Surrogate-model predictions

Compound & Method & Separation work [J m⁻²] \\
\hline
β-Mo2N(100) covered by hexagonal TaB2(0001) & ML-predicted r2SCAN+rVV10 & 4.7 \\